# A fitted model's guesses for materials that may not exist

Compound; Theory; Remark; Valence-band edge of the first layer above that of the second layer [eV]
AlSb/In0.1875Al0.6875Ga0.125Sb interface on a (001) In0.5Al0.5Sb substrate; ML-HSE06 with spin–orbit coupling; this method failed a lab check; -0.1
GaP/InxAl1−xAs (x = 0.5) interface on a (001) InP substrate; ML-HSE06 with spin–orbit coupling; this method failed a lab check; 0.2
GaP/ZnSe1−xTex (x = 0.3125) interface on a (001) GaAs substrate; ML-HSE06 with spin–orbit coupling; this method failed a lab check; 0.0
CdxMg1−xS (x = 0.1875)/Al0.0625Ga0.9375As0.375Sb0.625 interface on a (001) InP substrate; ML-HSE06 with spin–orbit coupling; this method failed a lab check; -2.4
InxGa1−xAs (x = 0.5625)/InxAl1−xP (x = 0.75) interface on a (001) GaAs substrate; ML-HSE06 with spin–orbit coupling; this method failed a lab check; 0.7
InxAl1−xN (x = 0.375)/AlN interface on a (10−10) Al0.5Ga0.5N substrate; ML-HSE06 with spin–orbit coupling; this method failed a lab check; 0.8
GaAs0.875P0.125/GaAs on Ge(001); ML-HSE06 with spin–orbit coupling; this method failed a lab check; 0.0
In0.1875Al0.6875Ga0.125N/InN interface on a (0001) AlN substrate; ML-HSE06 with spin–orbit coupling; this method failed a lab check; -1.1
CdS1−xSex (x = 0.9375)/Zn0.1875Mg0.8125Se0.5Te0.5 interface on a (110) InP substrate; ML-HSE06 with spin–orbit coupling; this method failed a lab check; -0.1
In0.25Al0.125Ga0.625N/AlxGa1−xN (x = 0.4375) interface on a (0001) Al0.1875Ga0.8125N substrate; ML-HSE06 with spin–orbit coupling; this method failed a lab check; 0.5
Si1−xGex (x = 0.75)/Si1−xGex (x = 0.84375) interface on a (001) Ge substrate; ML-HSE06 with spin–orbit coupling; this method failed a lab check; -0.1
AlSb/InAs1−xSbx (x = 0.125) interface on a (001) InSb substrate; ML-HSE06 with spin–orbit coupling; this method failed a lab check; -0.1
In0.9375Ga0.0625As0.125P0.875/Al0.375Ga0.625As0.375Sb0.625 on InP(001); ML-HSE06 with spin–orbit coupling; this method failed a lab check; -0.7
InxGa1−xAs (x = 0.875)/InxGa1−xAs (x = 0.8125) interface on a (001) InP substrate; ML-HSE06 with spin–orbit coupling; this method failed a lab check; 0.0
In0.1875Ga0.8125P0.8125Sb0.1875/InxGa1−xP (x = 0.25) interface on a (001) GaAs substrate; ML-HSE06 with spin–orbit coupling; this method failed a lab check; 0.3
AlAs0.5625P0.4375/AlP on Ge(001); ML-HSE06 with spin–orbit coupling; this method failed a lab check; 0.2
Al0.125Ga0.875As/AlAs0.9375P0.0625 on Al0.875Ga0.125As(001); ML-HSE06 with spin–orbit coupling; this method failed a lab check; 0.5
InxGa1−xAs (x = 0.375)/Al0.25Ga0.75As0.625Sb0.375 interface on a (001) InP substrate; ML-HSE06 with spin–orbit coupling; this method failed a lab check; -0.2
In0.625Al0.0625Ga0.3125P/In0.125Ga0.875P on AlAs(001); ML-HSE06 with spin–orbit coupling; this method failed a lab check; -0.2
In0.3125Al0.6875As0.4375Sb0.5625/InP1−xSbx (x = 0.375) interface on a (001) InP0.5625Sb0.4375 substrate; ML-HSE06 with spin–orbit coupling; this method failed a lab check; 0.0
InxGa1−xAs (x = 0.1875)/GaAs1−xSbx (x = 0.75) interface on a (001) GaAs substrate; ML-HSE06 with spin–orbit coupling; this method failed a lab check; -0.8
Al0.75Ga0.25As0.3125P0.5625Sb0.125/Al0.75Ga0.25As0.5P0.5 interface on a (001) Si0.1875Ge0.8125 substrate; ML-HSE06 with spin–orbit coupling; this method failed a lab check; 0.2
GaAs1−xSbx (x = 0.25)/InxGa1−xAs (x = 0.5) interface on a (110) In0.625Al0.375P substrate; ML-HSE06 with spin–orbit coupling; this method failed a lab check; 0.1
HgxMg1−xS (x = 0.5625)/HgxCd1−xSe (x = 0.6875) interface on a (110) InP substrate; ML-HSE06 with spin–orbit coupling; this method failed a lab check; -1.0
CdSe/ZnxCd1−xSe (x = 0.0625) interface on a (001) InAs substrate; ML-HSE06 with spin–orbit coupling; this method failed a lab check; 0.0
GaAs1−xSbx (x = 0.5)/In0.875Ga0.125As0.4375P0.5625 interface on a (001) InP substrate; ML-HSE06 with spin–orbit coupling; this method failed a lab check; 0.6
Si0.125Ge0.875/Al0.875Ga0.125As0.5P0.5 on GaAs(001); ML-HSE06 with spin–orbit coupling; this method failed a lab check; 1.2
MgS1−xTex (x = 0.625)/Hg0.25Zn0.75Se0.1875Te0.8125 interface on a (001) ZnTe substrate; ML-HSE06 with spin–orbit coupling; this method failed a lab check; -0.8
In0.5625Al0.1875Ga0.25As/Al0.5Ga0.5As on In0.375Al0.625As(001); ML-HSE06 with spin–orbit coupling; this method failed a lab check; 0.1
In0.75Ga0.25As/In0.0625Al0.9375Sb on In0.125Al0.875Sb(001); ML-HSE06 with spin–orbit coupling; this method failed a lab check; 0.0
InxGa1−xSb (x = 0.1875)/InxGa1−xSb (x = 0.125) interface on a (001) InP substrate; ML-HSE06 with spin–orbit coupling; this method failed a lab check; 0.0
Hg0.625Mg0.375Se/Al0.5625Ga0.4375Sb on GaSb(001); ML-HSE06 with spin–orbit coupling; this method failed a lab check; -1.0